Machine-learning estimates, not calculations

Crystal  Symmetry  System  Method  Remark  Result
HfO2  Pca21  first-neighbour pair formed by the La_Hf substitutional defect and a single Li atom replacing Hf  ML-HSE06  shallow levels aren't counted  -1/-2 charge-state transition energy above the VBM 1.46 eV
cubic BAs  -  Ga_B-Fe_i complex  surrogate HSE06  -  energy lowering upon pairing, Ga_B(0) + Fe_i(0) → Ga_B–Fe_i(0) 0.14 eV
SiGe, ordered as zinc blende (the real alloy is random)  -  one P atom in place of a host Ge atom and one O atom in place of a host Ge atom side by side  ML-HSE06  shallow levels aren't counted  ε(+1/-1) above the valence band maximum 0.77 eV
β-Si3N4  -  Mn on Si's site next to a vacancy of Si  ML-HSE06  -  binding energy (positive if they attract) (Mn_Si(+1) + v_Si(-1) → Mn_Si–v_Si(0)) 1.73 eV